Estimates from a network trained on simulations

1. orthorhombic YGe(001) on an orthorhombic Ca2SnO4(010) substrate: ML-r2SCAN+rVV10 with HSE06 band edges (remark: this method failed a lab check) Φ_Bn 0.59 eV
2. Eu2O6TaYb (space group P21/c): ML-HSE06 estimated bandgap energy 0.86 eV
3. (001) Mo5Rh2Ti3 surface (space group P4/mmm): ML-r2SCAN work function φ 4.15 eV
4. I41md NbAs(001) on R3m BaTiO3(11-20): ML-r2SCAN+rVV10 with HSE06 band edges (remark: this method failed a lab check) Φ_Bn 0.24 eV
5. (12-30) B3Rh7Sn4 surface (space group P63/m): ML-r2SCAN work function φ 4.65 eV
6. KCuTe2 (space group P21/c): ML-r2SCAN estimated bandgap energy 0.66 eV
7. rhombohedral NdAlO3(11-20) with a cubic ScS(100) overlayer: ML-r2SCAN+rVV10 (remark: this method failed a lab check) ideal work of separation (W_sep) 1.19 J/m^2
8. H3K2NbO2 (space group Pnma): ML-r2SCAN electron band mass 2.14 m_e
9. interface of In0.1875Al0.8125As0.375Sb0.625 with GaSb, pseudomorphic on Al0.125Ga0.875Sb(001): ML-HSE06 + spin-orbit coupling (remark: this method failed a lab check) ΔE_v (In0.1875Al0.8125As0.375Sb0.625 relative to GaSb) -0.52 eV
10. BiKS2 (space group R-3m), cobalt-on-bismuth substitution (Co_Bi): ML-r2SCAN+rVV10 with HSE06 band edges (remark: further charges may be stable) charge-state transition level (0/−1) referenced to the VBM 0.93 eV
11. YRh/AlGaN2(000-1): ML-r2SCAN areal energy density of the interface 0.99 J/m^2
12. (010) La2O4 surface (space group P-1): an ML model of the study of adsorption in HSE06+D4 (starting from r2SCAN's structures) HSE06-D4 adsorption energy of H2O -0.94 eV